# Learned estimates of DFT results for materials that may not exist (not first-principles results)

Fm-3m NaF(100)/R-3m RbTbSe2(10-14) junction by ML-r²SCAN+rVV10 (remark: this method failed a lab check) → work of separation 0.38 J/m²
P-6m2 NbN(10-12)/C2/m Lu2Si2O7(110) junction by ML-r²SCAN+rVV10 (remark: this method failed a lab check) → work of separation 2.02 J/m²
Pcca BiGaO3(100) on F-43m BeS(110) by ML-r²SCAN+rVV10 (remark: this method failed a lab check) → work of separation 1.24 J/m²
Fm-3m SrS(100)/C2/m Lu2Si2O7(110) junction by ML-r²SCAN+rVV10 (remark: this method failed a lab check) → work of separation 0.71 J/m²
P2/c GdTaO4(001)/R-3m Bi2Se3(0001) junction by ML-r²SCAN+rVV10 (remark: this method failed a lab check) → work of separation 0.34 J/m²
P4/nmm LaCuOS(001)/P-4m2 AlInAs2(001) [zincblende (100)] junction by ML-r²SCAN+rVV10 (remark: this method failed a lab check) → work of separation 1.39 J/m²
F-43m GaAs(110) on I-42d CuPN2(100) by ML-r²SCAN+rVV10 (remark: this method failed a lab check) → work of separation 1.34 J/m²
Pnnm Bi2O2S(021)/R3m InSe(0001) junction by ML-r²SCAN+rVV10 (remark: this method failed a lab check) → work of separation 0.25 J/m²
P-3m1 Hf2N2S(01-11) on Pm-3m MoRh3(110) by ML-r²SCAN+rVV10 (remark: this method failed a lab check) → work of separation 2.74 J/m²
Fm-3m HfN(100)/R3m InSe(0001) junction by ML-r²SCAN+rVV10 (remark: this method failed a lab check) → work of separation 1.09 J/m²
R-3m RbLuSe2(0001)/I-42d CuGaS2(101) junction by ML-r²SCAN+rVV10 (remark: this method failed a lab check) → work of separation 0.29 J/m²
F-43m InAs(110) on Fm-3m CoSi2(110) by ML-r²SCAN+rVV10 (remark: this method failed a lab check) → work of separation 1.71 J/m²
I4/mmm SnF4(001)/P-3m1 TiS2(0001) junction by ML-r²SCAN+rVV10 (remark: this method failed a lab check) → work of separation 0.15 J/m²
Cmcm InPO4(112)/Fm-3m HfO2(111) junction by ML-r²SCAN+rVV10 (remark: this method failed a lab check) → work of separation 1.22 J/m²
Cmc21 Cs2Se3(110)/P-4m2 InGaAs2(100) [zincblende (110)] junction by ML-r²SCAN+rVV10 (remark: this method failed a lab check) → work of separation 0.34 J/m²
Fd-3m ScNi2(110)/R3m InSe(0001) junction by ML-r²SCAN+rVV10 (remark: this method failed a lab check) → work of separation 1.72 J/m²